Surrogate-model predictions

Within ML-r2SCAN, migration of the tantalum interstitial in 4H-SiC [No. 186] (+3 charge state) is found to have a migration barrier of 2.02 eV. Mg on Hf's site next to W on Hf's site in HfO2 [Pca21] was studied in ML-HSE06 (remark: shallow levels aren't counted), where its ε(2+/0) − Ev equals 0.91 eV. Within ML-HSE06, the complex formed by a substitutional indium impurity and the nitrogen interstitial in diamond (C) (remark: shallow levels aren't counted) is found to have an ε(2+/+) − Ev of 0.05 eV. The complex formed by a fluorine substitutional on oxygen and the nitrogen interstitial in quartz (SiO2) [No. 154] was studied in ML-HSE06, where its pairing energy for EF at the VBM (energy cost of separating the pair) equals -1.54 eV. The complex formed by a barium substitutional on zirconium and a titanium substitutional on zirconium in baddeleyite (ZrO2) was studied in surrogate HSE06, where its pairing energy for (Ba(Zr)–Ti(Zr))[0] from Ba(Zr)[0] + Ti(Zr)[0] (energy cost of separating the pair) equals 1.01 eV. Within ML-HSE06, the complex formed by a lithium substitutional on germanium and the carbon interstitial in tetragonal GeO2 is found to have a pairing energy for EF at the CBM (energy cost of separating the pair) of 1.8 eV. Migration of the rhenium interstitial in ordered crystalline InGaZnO4 [No. 10] (+4 charge state) was studied in ML-r2SCAN, where its migration barrier equals 1.36 eV. The complex formed by a phosphorus substitutional on nitrogen and the iron interstitial in wurtzite GaN [No. 186] was studied in estimated HSE06 (remark: shallow levels aren't counted), where its ε(3+/2+) − Ev equals 0.25 eV. Be on Ti's site next to Se on O's site in rutile TiO2 [P42/mnm] was studied in estimated HSE06 (remark: shallow levels aren't counted), where its Ec − ε(2+/0) equals 2.28 eV. Migration of the copper interstitial in θ-Al2O3 [No. 12] (neutral) was studied in surrogate r2SCAN, where its migration barrier equals 0.13 eV. Within ML-predicted HSE06, the complex formed by a fluorine substitutional on oxygen and a lanthanum substitutional on tin in tetragonal rutile SnO2 is found to have a pairing energy for (F(O)–La(Sn))[2+] from F(O)[+] + La(Sn)[+] (energy cost of separating the pair) of 0.37 eV. The complex formed by a molybdenum substitutional on aluminum and the hydrogen interstitial in zinc-blende AlAs was studied in ML-estimated HSE06 (remark: shallow levels aren't counted), where its ε(0/-) − Ev equals 1.66 eV. Within ML-estimated r2SCAN, diffusion of silicon-site nickel via silicon vacancies in diamond-cubic Si [No. 227] (neutral) is found to have a migration barrier of 1.21 eV.